Surrogate-model predictions

According to surrogate r²SCAN+rVV10, orthorhombic InI (010)/rhombohedral AlF3 (10-14) has a work per unit area to separate the interface into two free surfaces of 0.25 J m⁻².
According to surrogate r²SCAN+rVV10, cubic TaIr3 (100)/tetragonal IrO2 (110) has a work per unit area to separate the interface into two free surfaces of 4.19 J m⁻².